# Neural-network predictions for materials that may not exist

CuGaS2 (I-42d), neutral Cu vacancy (V_Cu), Cu-rich by ML-r2SCAN meta-GGA => defect formation energy 0.52 eV
MgPd2Sb (Fm-3m), neutral Sb vacancy (V_Sb), Sb-rich by ML-r2SCAN+rVV10 => defect formation energy 1.24 eV
YMn6Ge6 (Immm), neutral Mn vacancy (V_Mn), Mn-rich by ML-r2SCAN meta-GGA => defect formation energy 1.31 eV
CrFeIr2 (Pmmm), neutral Ir vacancy (V_Ir), Ir-rich by ML-r2SCAN meta-GGA => defect formation energy 2.54 eV
K2LiRhH6 (I-4), neutral Rh vacancy, Rh-rich by ML-r2SCAN meta-GGA => defect formation energy 2.57 eV
ordered K0.5Li0.5Te (P4/nmm), neutral Li vacancy (V_Li), Li-rich by ML-r2SCAN+rVV10 => defect formation energy 2.28 eV
C4N5 (I4/m), neutral N vacancy (V_N), N-rich by ML-r2SCAN meta-GGA => defect formation energy 1.09 eV
Mg3In2Se6 (P-3m1), neutral Se vacancy, Se-rich by ML-HSE06+D3 => defect formation energy 1.57 eV
ZnHfSb2 (I-42d), neutral Sb vacancy (V_Sb), Sb-rich by ML-r2SCAN meta-GGA => defect formation energy 2.50 eV
HfSi2O6 (C2), neutral O vacancy, O-rich by ML-r2SCAN meta-GGA => defect formation energy 5.50 eV
Co6SiP2 (P-62m), neutral Si vacancy (V_Si), Si-rich by ML-r2SCAN meta-GGA => defect formation energy 2.28 eV
Ca3Ga2Ge3O12 garnet, neutral Ga vacancy (V_Ga), Ga-rich by ML-r2SCAN meta-GGA => defect formation energy 10.67 eV
Zr2Ta3Si4 (P2_1/c), neutral Ta vacancy (V_Ta), Ta-rich by ML-r2SCAN meta-GGA => defect formation energy 2.56 eV
GeNbS2 (P6_3/mmc), neutral Ge vacancy (V_Ge), Ge-rich by ML-r2SCAN meta-GGA => defect formation energy 0.30 eV
SiS2 (P-3m1), neutral Si vacancy (V_Si), Si-rich by ML-r2SCAN+rVV10 => defect formation energy 4.60 eV
NaBa4SiS4 (I-4), neutral S vacancy, S-rich by ML-r2SCAN meta-GGA => defect formation energy 4.95 eV
ordered InSb0.25As0.75 (Cmcm), neutral Sb vacancy (V_Sb), Sb-rich by ML-r2SCAN+rVV10 => defect formation energy 2.26 eV
Cs3Sb3HgCd2Se9 (Cmcm), neutral Se vacancy (V_Se), Se-rich by ML-r2SCAN+rVV10 => defect formation energy 1.46 eV
Ca3Fe2O6 (I4/mmm), neutral O vacancy (V_O), O-rich by ML-r2SCAN meta-GGA => defect formation energy 4.06 eV
ordered Mg0.5Zn0.5Te (Pna2_1), neutral Te vacancy (V_Te), Te-rich by ML-HSE06+D3 => defect formation energy 3.62 eV
KSr7Al4Ta4O24 (P-43m), neutral O vacancy (V_O), O-rich by ML-r2SCAN meta-GGA => defect formation energy 0.40 eV
Ni6FeO7 (R-3), neutral O vacancy (V_O), O-rich by ML-r2SCAN+U => defect formation energy 4.27 eV
Sr2GeTiO6 (Fm-3m), neutral O vacancy (V_O), O-rich by ML-r2SCAN+rVV10 => defect formation energy 5.20 eV
calcite-type BaCO3, neutral C vacancy (V_C), C-rich by ML-r2SCAN meta-GGA => defect formation energy 7.09 eV
BaNi2(AsO4)2 (R-3), neutral O vacancy (V_O), O-rich by ML-r2SCAN+U => defect formation energy 2.44 eV
Fe2ZrAl (Pmma), neutral Fe vacancy, Fe-rich by ML-r2SCAN meta-GGA => defect formation energy 1.44 eV
Hf2BN (P-6m2), neutral N vacancy (V_N), N-rich by ML-r2SCAN meta-GGA => defect formation energy 4.19 eV
Y6Ga3Cu9IrPt3 (P-3m1), neutral Cu vacancy, Cu-rich by ML-r2SCAN meta-GGA => defect formation energy 0.58 eV
Ba2NbGaO6 (P21/c), neutral O vacancy, O-rich by ML-r2SCAN meta-GGA => defect formation energy 5.68 eV
La8Zr7N6 (P-31m), neutral N vacancy (V_N), N-rich by ML-r2SCAN meta-GGA => defect formation energy 4.10 eV
Ga2HfTaN5 (Pna2_1), neutral Ga vacancy (V_Ga), Ga-rich by ML-r2SCAN meta-GGA => defect formation energy 5.41 eV
triclinic Rb-feldspar (RbAlSi3O8), neutral O vacancy (V_O), O-rich by ML-r2SCAN meta-GGA => defect formation energy 5.73 eV